Machine-learning estimates for real and hypothetical materials.

compound & space group & theory & incompressibility [GPa] \\
\hline
Mg₃Pd₂ & #139 & ML-PBEsol & 82 \\